Properties predicted by machine learning for materials that may not exist (not calculations)

| Compound | Symmetry | Method | Magnetization [T] |
|---|---|---|---|
| Ga₇Ni₈CuTe₈O₄₈ | P312 | ML-HSE06 | 0.068 |